Learned estimates of DFT results for known or invented materials:

With ML-r²SCAN+rVV10, we obtain for amorphous Ta60Ti35La5 oxide (remark: a learned potential made the glass) an elastic modulus of 97 GPa.
Calculations on amorphous Ti61Al25Ba14 with ML-r²SCAN (remark: a learned potential made the glass; the modulus is about 15% above a fully relaxed glass's) yield an elastic modulus of 59 GPa.
With ML-r²SCAN+rVV10, we obtain for melt-quenched amorphous zirconium niobium hafnium oxide (Zr0.55Nb0.33Hf0.12O2.165) (remark: a learned potential made the glass) an elastic modulus of 119 GPa.
Calculations on Sn₀.₇₃B₀.₁₇Ga₀.₁Ox glass with ML-r²SCAN+rVV10 (remark: a learned potential made the glass) yield an elastic modulus of 119 GPa.
Calculations on melt-quenched amorphous N-Ta-Zn (41 at.% Ta and 8 at.% Zn, balance N) with ML-r²SCAN (remark: a learned potential made the glass; the modulus is about 15% above a fully relaxed glass's) yield an elastic modulus of 181 GPa.
Calculations on amorphous Zn55Cd45 oxide with ML-r²SCAN+rVV10 (remark: a learned potential made the glass) yield an elastic modulus of 81 GPa.
With ML-r²SCAN+rVV10, we obtain for Ge₀.₅₃Mg₀.₃Hf₀.₁₁In₀.₀₆Ox glass (remark: a learned potential made the glass) an elastic modulus of 96 GPa.
With ML-r²SCAN+rVV10, we obtain for melt-quenched amorphous titanium niobium tantalum oxide (Ti0.65Nb0.18Ta0.17O2.175) (remark: a learned potential made the glass) an elastic modulus of 106 GPa.